Estimated by a model fitted to DFT

{"formula": "β-Ga2O3", "case": "C replacing an O atom next to a Cu_Ga substitution", "xc": "ML-estimated HSE06", "binding energy (positive if they attract) (between neutral defects) [eV]": 2.74}